Machine-learning estimates, not calculations

surrogate r2SCAN predicts that migration of the Si interstitial in CaF$_{2}$ in Fm-3m, No. 225 (fluorite-type, q=0) has a migration barrier of 0.81 eV.

surrogate r2SCAN predicts that Au migration by the interstitial mechanism in Ge in Fd-3m (diamond-cubic, charge +1) has a migration barrier of 0.18 eV.

ML-r2SCAN gives vacancy-mediated vanadium diffusion on the Si sublattice in SiC in P6$_{3}$mc, No. 186 (4H, q=-1) a migration barrier of 4.35 eV.

surrogate r2SCAN gives Mn migration by the interstitial mechanism in Al2O3 in C2/m (θ-phase, charge +3) a migration barrier of 1 eV.

ML-predicted HSE06 predicts that migration of the Ag interstitial in MgO in Fm-3m, No. 225 (rock-salt, q=0) has a migration barrier of 0.3 eV.

estimated r2SCAN gives N migration by the vacancy mechanism in HfO2 in Pca21 (polar orthorhombic, on O's site, paired with a vacancy of O, charge -1) a migration barrier of 2.74 eV.

ML-predicted HSE06 gives migration of the B interstitial in GaN in P6$_{3}$mc, No. 186 (wurtzite, q=-1) a migration barrier of 1.86 eV.

estimated r2SCAN gives Y migration by the interstitial mechanism in Si in Fd-3m (diamond-cubic, charge +1) a migration barrier of 1.57 eV.

surrogate r2SCAN gives migration of the B interstitial in Nb in Im-3m, No. 229 (bcc) a migration barrier of 0.96 eV.

ML-predicted HSE06 gives migration of the C interstitial in CdTe in F-43m, No. 216 (zinc-blende, q=-2) a migration barrier of 1.06 eV.

ML-estimated r2SCAN predicts that migration of the Zn interstitial in SrTiO$_{3}$ in I4/mcm, No. 140 (tetragonal, q=0) has a migration barrier of 1.08 eV.

ML-estimated r2SCAN gives migration of the Cr interstitial in BeO in P6$_{3}$mc, No. 186 (wurtzite, q=+3) a migration barrier of 2.21 eV.

ML-predicted HSE06 predicts that migration of the O interstitial in Si$_{3}$N$_{4}$ in P6$_{3}$/m, No. 176 (β-phase, q=+2) has a migration barrier of 1.51 eV.